## MgSi(BO3)2 in C2/m, at 300 K
ML-r2SCAN+U results
isotopically pure lattice thermal conductivity: 23.0 W/(m K)

## In2 S7 Si2 in P2<sub>1</sub>/c, monoclinic
ML-r2SCAN meta-GGA results
mean lattice thermal conductivity with one isotope of each element at 300 K by the Boltzmann equation in r2SCAN: 1.64 W/(m K)

## TlV3O9 in P21/m
ML-r2SCAN meta-GGA results
mean lattice thermal conductivity with one isotope of each element at 300 K by the Boltzmann equation in r2SCAN: 2.01 W/(m K)

## N14 Nb2 Sc2 W3 Zr2 in P-3m1, trigonal, temperature: 300
ML-r2SCAN meta-GGA results
mean lattice thermal conductivity with one isotope of each element at 300 K by the Boltzmann equation in r2SCAN: 6.6 W/(m K)

## terbium orthovanadate in P2/m, monoclinic
ML-r2SCAN meta-GGA results
mean lattice thermal conductivity with one isotope of each element at 300 K by the Boltzmann equation in r2SCAN: 5.1 W/(m K)

## Cl4 Hf1 O12 in P-1, triclinic, calculated at 300 K
ML-r2SCAN+rVV10 results
isotopically pure lattice thermal conductivity: 0.97 W/(m K)

## C2H10MgN8O4 in P21/c, at 300 K
ML-r2SCAN meta-GGA results
isotopically pure lattice thermal conductivity: 2.99 W/(m K)

## ordered BeTe<sub>0.5</sub>S<sub>0.5</sub> in I-42d, tetragonal, temperature: 300
ML-r2SCAN meta-GGA results
mean lattice thermal conductivity with one isotope of each element at 300 K by the Boltzmann equation in r2SCAN: 42 W/(m K)